Estimates for ideal, clean interfaces

| crystal | functional | remark | work of separation [J/m²] |
|---|---|---|---|
| Co2Si(001)/hexagonal Co(0001) junction | estimated r2SCAN+rVV10 | - | 3.93 |
| Nb(110)/BiOCl(001) | estimated r2SCAN+rVV10 | this method failed a lab check: a work of adhesion's change between two substrates | 1.2 |
| TiN(100)/BaBiO3(111) junction | estimated r2SCAN+rVV10 | this method failed a lab check: work of separation | 2.8 |
| TiO2(112) (I41/amd)/Bi2TeO5(100) junction | estimated r2SCAN+rVV10 | - | 0.52 |
| I4/mmm SrGa4(112) on P63/mmc AlTi4N3(0001) | estimated r2SCAN+rVV10 | - | 3.1 |
| Ba2CaWO6(101)/TiS2(0001) junction | estimated r2SCAN+rVV10 | - | 0.6 |
| TaC(100)/CuAlSe2(110) junction | estimated r2SCAN+rVV10 | this method failed a lab check: work of separation | 0.85 |
| Na(110)/CuAlS2(110) junction | estimated r2SCAN+rVV10 | this method failed a lab check: work of separation | 0.78 |
| DyH2(111)/hexagonal GaN(0001)B junction | estimated r2SCAN+rVV10 | this method failed a lab check: work of separation | 2.47 |
| Ba2Bi2O5(100)/KCl(110) junction | estimated r2SCAN+rVV10 | - | 0.46 |
| Cu3Al(021)/AuBr(001) junction | estimated r2SCAN+rVV10 | this method failed a lab check: work of separation | 0.5 |
| WN(0001)/Ta5Ge3(101) junction | estimated r2SCAN+rVV10 | - | 5.68 |
| Ac(111)/ZrS2(0001) junction | estimated r2SCAN+rVV10 | this method failed a lab check: work of separation | 1.78 |
| Fm-3m ZrN(100) on P4/mmm FeNi(001) | estimated r2SCAN+rVV10 | - | 2.73 |
| PtSn2(111)/bcc W(110) junction | estimated r2SCAN+rVV10 | - | 2.47 |
| Pm-3m LuMg(110) on Fd-3m YPt2(100) | estimated r2SCAN+rVV10 | - | 3.31 |
| TiN(001)/LaGaO3(010) | estimated r2SCAN+rVV10 | this method failed a lab check: a work of adhesion's change between two substrates | 2.96 |
| K2MgH4(001)/Al5C3N(0001) junction | estimated r2SCAN+rVV10 | - | 0.35 |
| MoSi2(101)/Pt3Si(11-1) junction | estimated r2SCAN+rVV10 | - | 3.79 |
| YP(100)/MnGa(001) junction | estimated r2SCAN+rVV10 | - | 2.48 |
| F-43m ZnTe(110) on R-3c InF3(10-14) | estimated r2SCAN+rVV10 | - | 0.84 |
| R-3m AgScO2(01-12) on R-3m AgInO2(01-12) | estimated r2SCAN+rVV10 | - | 1.9 |
| I4/mcm Ni2B(101) on P-1 Mg2V2O7(001) | estimated r2SCAN+rVV10 | this method failed a lab check: work of separation | 1.23 |
| TaN(10-10) (P-62m)/NbP(101) junction | estimated r2SCAN+rVV10 | - | 3.3 |